ML-r²SCAN predicts that cubic Fe18Sn2Ge3Bi [F-43m] has a lowest plasmon of 17.6 eV. ML-r²SCAN predicts that YLuMnSi5C2 [P63/mmc] has a lowest plasmon of 18.4 eV.